Machine-learning estimates, not calculations

ML-r2SCAN+rVV10 gives orthorhombic ScGe2(021) covered by tetragonal In(101) an ideal work of separation of 1.31 J/m2.